According to ML-r2SCAN, Sr3Pd4Ge4 [I-43m] has a reflectance (650 nm) of 52.4 %.
At the ML-r2SCAN level, LaZnO [Cmcm] shows a reflectance (650 nm) of 42.6 %.
At the ML-r2SCAN level, Sr4MgSc8Ga6Pt [P3m1] shows a reflectance (650 nm) of 52.4 %.
According to ML-r2SCAN, BaMgGa8B2 [P6/mmm] has a reflectance (650 nm) of 70.0 %.
According to ML-r2SCAN, Sr2CuAl4Ge3 [P-4m2] has a reflectance (650 nm) of 54.4 %.
At the ML-r2SCAN level, Ti2MnRh3 [Pmmm] shows a reflectance (650 nm) of 54.0 %.
At the ML-r2SCAN level, La3Ag3Ga8 [Immm] shows a reflectance (650 nm) of 60.8 %.
At the ML-r2SCAN level, Ni5Au4 [I4/mmm] shows a reflectance (650 nm) of 67.7 %.
At the ML-r2SCAN+rVV10 level, BaLi3Yb2Te2Se4 [P3m1] shows a reflectance (650 nm) of 14.6 %.
At the ML-r2SCAN level, DyZn6Rh7Au [I4mm] shows a reflectance (650 nm) of 55.8 %.
According to ML-r2SCAN, Hf2GaGe [P21/m] has a reflectance (650 nm) of 48.5 %.
At the ML-r2SCAN level, ZnTaPd4 [C2/m] shows a reflectance (650 nm) of 52.6 %.
At the ML-r2SCAN level, La4PdSn12 [Im-3m] shows a reflectance (650 nm) of 68.3 %.
According to ML-r2SCAN, Ba2SrGaFe20 [Cmme] has a reflectance (650 nm) of 54.3 %.
According to ML-r2SCAN+rVV10, Y6GaGe2Se3 [P-3m1] has a reflectance (650 nm) of 37.7 %.
According to ML-r2SCAN, SrZnC [C2/m] has a reflectance (650 nm) of 57.5 %.
According to ML-r2SCAN, La3ScGe12 [P4/mmm] has a reflectance (650 nm) of 73.0 %.
According to ML-r2SCAN, TaTi15ReBi6As [Pnma] has a reflectance (650 nm) of 53.9 %.
At the ML-r2SCAN level, YRu2Si2 [I4/mmm] shows a reflectance (650 nm) of 46.1 %.
At the ML-r2SCAN level, Y3Al5Ru [C2/m] shows a reflectance (650 nm) of 52.3 %.
At the ML-r2SCAN level, Ra4ONF2 [P2/m] shows a reflectance (650 nm) of 7.9 %.
At the ML-r2SCAN level, W8CO4 [P-4m2] shows a reflectance (650 nm) of 51.1 %.
At the ML-r2SCAN level, DyNiRh [Imma] shows a reflectance (650 nm) of 62.1 %.
At the ML-r2SCAN level, Pt3CuSn [C2/c] shows a reflectance (650 nm) of 59.1 %.